Surrogate-model predictions for materials that may not exist (not calculations)

P63/mmc Pt2B(0001) on P-3m1 Ge2Sb2Te5(0001) | ML-r2SCAN+rVV10 with HSE06 band edges (remark: this method failed a lab check) | Schottky barrier Φn 0.08 eV
Fd-3m TiW(100) [bcc (100)] on P63mc CdSe(10-10) | ML-r2SCAN+rVV10 with HSE06 band edges (remark: this method failed a lab check) | Schottky barrier Φn -0.12 eV
zircon-type ZrSiO4(110) contacted by cubic LuPd(100) | ML-r2SCAN+rVV10 with HSE06 band edges (remark: this method failed a lab check) | Schottky barrier Φn 1.13 eV
rhombohedral KPrTe2(10-14) contacted by δ-Ni2Si(001), fit 2 | ML-r2SCAN+rVV10 with HSE06 band edges (remark: this method failed a lab check; 4f levels left out) | Schottky barrier Φn 0.62 eV